Estimates from a network trained on simulations for real and hypothetical materials (not first-principles results)

ML-DFT (r2SCAN) gives Ba4Co3O10 [Cmce] a Fröhlich coupling constant α for holes of 5.0.

ML-DFT (r2SCAN) gives Na3BiO3 [I-43m] a Fröhlich coupling constant α for holes of 7.2.

ML-DFT (r2SCAN) predicts that Sr₂MgSi₂O₇ [P-42₁m, #113] has a Fröhlich coupling constant α for holes of 9.6.

ML-DFT (r2SCAN) predicts that Ca₅Ge₂N₆ [C2/m, #12] has a Fröhlich coupling constant α for holes of 3.3.

ML-DFT (r2SCAN) gives SrPt [Fm-3m, #225] a Fröhlich coupling constant α for holes of 0.68.

ML-DFT (r2SCAN) gives RbPd₂O₃ [R-3m, #166] a Fröhlich coupling constant α for holes of 2.47.

ML-DFT (r2SCAN) predicts that AmGaO₃ [Pnma, #62] has a Fröhlich coupling constant α for holes of 4.2.

ML-DFT (r2SCAN) predicts that KAsS₂ [R-3, #148] has a Fröhlich coupling constant α for holes of 4.0.

ML-DFT (r2SCAN) predicts that Ba₃Zr₂TiO₉ [P-3m1, #164] has a Fröhlich coupling constant α for holes of 3.7.

ML-DFT (r2SCAN) predicts that Ga8SbP7 [F-43m] has a Fröhlich coupling constant α for holes of 0.185.

ML-DFT (r2SCAN) predicts that Er₆CuAg₂AuS₁₄ [P1, #1] has a Fröhlich coupling constant α for holes of 1.85.

ML-DFT (r2SCAN) gives Al2Si5O13 [R3] a Fröhlich coupling constant α for holes of 7.3.

ML-DFT (r2SCAN) gives Li₂FeF₅ [Immm, #71] a Fröhlich coupling constant α for holes of 10.6.

ML-r2SCAN+rVV10 and r2SCAN gives Zr₃Se₄S₂ [P3m1, #156] a Fröhlich coupling constant α for holes of 1.17.

ML-DFT (r2SCAN) predicts that Ca2Zn(PO4)2 [P-1] has a Fröhlich coupling constant α for holes of 10.0.

ML-DFT (r2SCAN) predicts that AlNbO₄ [P2/c, #13] has a Fröhlich coupling constant α for holes of 3.3.

ML-DFT (r2SCAN) predicts that Ba₄Pd₂PtO₁₀ [P2₁/c, #14] has a Fröhlich coupling constant α for holes of 5.3.

ML-DFT (r2SCAN) predicts that GaB₄As₅ [I-4, #82] has a Fröhlich coupling constant α for holes of 0.0230.

ML-r2SCAN+rVV10 and r2SCAN predicts that Ba₃B₈PbO₁₆ [P-1, #2] has a Fröhlich coupling constant α for holes of 10.1.

ML-r2SCAN+rVV10 and r2SCAN predicts that Ba₂S₃ [I4₁md, #109] has a Fröhlich coupling constant α for holes of 4.3.

ML-r2SCAN+rVV10 and r2SCAN gives Hg2ZnSe3 [Cc] a Fröhlich coupling constant α for holes of 0.72.

ML-r2SCAN+rVV10 and r2SCAN predicts that WO₂Br₂ [Pmc2₁, #26] has a Fröhlich coupling constant α for holes of 1.79.

ML-DFT (r2SCAN) predicts that K3LiNd2PdS6 [Cmcm] has a Fröhlich coupling constant α for holes of 4.6.

ML-DFT (r2SCAN) predicts that La₂O₂Se [Pnnm, #58] has a Fröhlich coupling constant α for holes of 2.94.

ML-r2SCAN+U predicts that LaCoSO6 [P312] has a Fröhlich coupling constant α for holes of 5.9.

ML-DFT (r2SCAN) gives AgYGeO₄ [I-4, #82] a Fröhlich coupling constant α for holes of 7.7.

ML-r2SCAN+rVV10 and r2SCAN gives CdAl₄As₄Se [Imm2, #44] a Fröhlich coupling constant α for holes of 0.48.

ML-DFT (r2SCAN) gives BiGa₇(BF₄)₈ [I-42m, #121] a Fröhlich coupling constant α for holes of 11.5.

ML-r2SCAN+rVV10 and r2SCAN predicts that BiGeSe₄ [P2/c, #13] has a Fröhlich coupling constant α for holes of 1.21.

ML-DFT (r2SCAN) predicts that Cs₂Zn₂O₃ [C2/m, #12] has a Fröhlich coupling constant α for holes of 6.3.

ML-DFT (r2SCAN) gives Ba₃O₄ [P4₂/mbc, #135] a Fröhlich coupling constant α for holes of 6.8.

ML-DFT (r2SCAN) predicts that C₁₂H₁₄N₂OS [P-1, #2] has a Fröhlich coupling constant α for holes of 4.5.